ML-r²SCAN+rVV10 with HSE06 band edges predicts that tetragonal PrSF(001) with a cubic TiW(111) [bcc (111)] overlayer (remark: this method failed a lab check; 4f levels left out) has a Schottky barrier height for electrons of -0.22 eV. ML-r²SCAN+rVV10 with HSE06 band edges predicts that Im-3m Mo(110) on F-43m ZnTe(110) (remark: this method failed a lab check) has a Schottky barrier height for electrons of 0.65 eV. ML-r²SCAN+rVV10 with HSE06 band edges gives Pm-3m ScPd3(100) on Cmc21 Ag2GeS3(010) (remark: this method failed a lab check) a Schottky barrier height for electrons of 0.50 eV. ML-r²SCAN+rVV10 with HSE06 band edges predicts that tetragonal AgYTe<sub>2</sub>(001) with a cubic Cu(110) overlayer (remark: this method failed a lab check) has a Schottky barrier height for electrons of 0.45 eV. ML-r²SCAN+rVV10 with HSE06 band edges gives tetragonal Ba<sub>4</sub>As<sub>2</sub>O(001) with a cubic ZrRu(100) overlayer (remark: this method failed a lab check) a Schottky barrier height for electrons of 0.09 eV. ML-r²SCAN+rVV10 with HSE06 band edges predicts that orthorhombic PtGeSe(010) with an orthorhombic YGe(001) overlayer (remark: this method failed a lab check) has a Schottky barrier height for electrons of 0.21 eV. ML-r²SCAN+rVV10 with HSE06 band edges gives Pm-3m ScRh3(111) on R-3c Ga2O3(0001) (remark: this method failed a lab check) a Schottky barrier height for electrons of 0.90 eV. ML-r²SCAN+rVV10 with HSE06 band edges predicts that cubic Rb<sub>2</sub>PbCl<sub>6</sub>(111) with a hexagonal Mg(10-10) overlayer (remark: this method failed a lab check) has a Schottky barrier height for electrons of -0.55 eV. ML-r²SCAN+rVV10 with HSE06 band edges gives rhombohedral LaCuO<sub>2</sub>(11-20) with a TaN(10-11) [P-6m2] overlayer (remark: this method failed a lab check) a Schottky barrier height for electrons of 0.80 eV. ML-r²SCAN+rVV10 with HSE06 band edges predicts that hexagonal YInO<sub>3</sub>(10-10) with a TiSi<sub>2</sub>(010) [Cmcm] overlayer (remark: this method failed a lab check) has a Schottky barrier height for electrons of 0.17 eV. ML-r²SCAN+rVV10 with HSE06 band edges gives P63/mmc MnSb(10-10) on I4/mmm Bi2O2Te(112) (remark: this method failed a lab check) a Schottky barrier height for electrons of -0.46 eV. ML-r²SCAN+rVV10 with HSE06 band edges gives orthorhombic LaYO<sub>3</sub>(001) with a cubic LaH<sub>2</sub>(111) overlayer (remark: this method failed a lab check) a Schottky barrier height for electrons of 2.23 eV. ML-r²SCAN+rVV10 with HSE06 band edges predicts that P4/mmm Ba2Nb5O9(001) on P4/nmm PrSF(001) (remark: this method failed a lab check; 4f levels left out) has a Schottky barrier height for electrons of -0.31 eV. ML-r²SCAN+rVV10 with HSE06 band edges predicts that cubic SrTiO<sub>3</sub>(100) with a trigonal Ag<sub>2</sub>F(10-10) overlayer (remark: this method failed a lab check) has a Schottky barrier height for electrons of 1.03 eV. ML-r²SCAN+rVV10 with HSE06 band edges gives monoclinic SnNb<sub>2</sub>O<sub>6</sub>(001) with a cubic Ag(100) overlayer (remark: this method failed a lab check) a Schottky barrier height for electrons of 0.37 eV. ML-r²SCAN+rVV10 with HSE06 band edges predicts that Fm-3m TaC(100) on R-3m B(10-11) (remark: this method failed a lab check) has a Schottky barrier height for electrons of 1.61 eV.